{"compound": "Zn0.1875Cd0.8125Se/Al0.6875Ga0.3125As0.25Sb0.75 on InAs(110)", "method": "ML-HSE06 + SOC", "remark": "this method failed a lab check", "valence band offset Ev(Zn0.1875Cd0.8125Se) − Ev(Al0.6875Ga0.3125As0.25Sb0.75) [eV]": -1.21}
{"compound": "Al0.9375Ga0.0625As/In0.75Ga0.25P on GaAs(001)", "method": "ML-HSE06 + SOC", "remark": "this method failed a lab check", "valence band offset Ev(Al0.9375Ga0.0625As) − Ev(In0.75Ga0.25P) [eV]": -0.13}
{"compound": "GaN/In0.3125Al0.4375Ga0.25N on Mg0.0625Zn0.9375O(0001)", "method": "ML-HSE06 + SOC", "remark": "this method failed a lab check", "valence band offset Ev(GaN) − Ev(In0.3125Al0.4375Ga0.25N) [eV]": 0.01}
{"compound": "interface of ZnO with In0.3125Al0.5Ga0.1875N, (0001) orientation, at the in-plane lattice constant of In0.25Ga0.75N", "method": "ML-HSE06 + SOC", "remark": "this method failed a lab check", "valence band offset Ev(ZnO) − Ev(In0.3125Al0.5Ga0.1875N) [eV]": 0.05}
{"compound": "interface of ZnS0.3125Se0.1875Te0.5 with Al0.4375Ga0.5625As0.9375Sb0.0625, (110) orientation, at the in-plane lattice constant of InAs", "method": "ML-HSE06 + SOC", "remark": "this method failed a lab check", "valence band offset Ev(ZnS0.3125Se0.1875Te0.5) − Ev(Al0.4375Ga0.5625As0.9375Sb0.0625) [eV]": -0.46}
{"compound": "interface of Ga0.5In0.5As with Al0.1875Ga0.8125As0.5P0.5, (110) orientation, at the in-plane lattice constant of Si0.125Ge0.875", "method": "ML-HSE06 + SOC", "remark": "this method failed a lab check", "valence band offset Ev(In0.5Ga0.5As) − Ev(Al0.1875Ga0.8125As0.5P0.5) [eV]": 0.55}
{"compound": "interface of Ga0.6875Al0.3125As with In0.0625Ga0.9375As0.0625P0.9375, (001) orientation, at the in-plane lattice constant of AlP", "method": "ML-HSE06 + SOC", "remark": "this method failed a lab check", "valence band offset Ev(Al0.3125Ga0.6875As) − Ev(In0.0625Ga0.9375As0.0625P0.9375) [eV]": 0.44}
{"compound": "interface of GaP0.125As0.875 with Ga0.8125In0.1875P, (001) orientation, at the in-plane lattice constant of GaAs", "method": "ML-HSE06 + SOC", "remark": "this method failed a lab check", "valence band offset Ev(GaAs0.875P0.125) − Ev(In0.1875Ga0.8125P) [eV]": 0.31}
{"compound": "interface of In0.5625Al0.4375As0.75Sb0.25 with MgTe0.1875Se0.8125, (001) orientation, at the in-plane lattice constant of CdSe", "method": "ML-HSE06 + SOC", "remark": "this method failed a lab check", "valence band offset Ev(In0.5625Al0.4375As0.75Sb0.25) − Ev(MgSe0.8125Te0.1875) [eV]": 1.42}
{"compound": "interface of AlSb with Al0.75In0.25As, (001) orientation, at the in-plane lattice constant of AlAs0.375Sb0.625", "method": "ML-HSE06 + SOC", "remark": "this method failed a lab check", "valence band offset Ev(AlSb) − Ev(In0.25Al0.75As) [eV]": 0.61}
{"compound": "interface of In0.0625Ga0.9375As0.875P0.125 with Al0.0625In0.9375P, (001) orientation, at the in-plane lattice constant of InAs0.25Sb0.75", "method": "ML-HSE06 + SOC", "remark": "this method failed a lab check", "valence band offset Ev(In0.0625Ga0.9375As0.875P0.125) − Ev(In0.9375Al0.0625P) [eV]": 0.50}
{"compound": "GaAs0.6875P0.3125/In0.1875Al0.8125P on GaAs(001)", "method": "ML-HSE06 + SOC", "remark": "this method failed a lab check", "valence band offset Ev(GaAs0.6875P0.3125) − Ev(In0.1875Al0.8125P) [eV]": 0.76}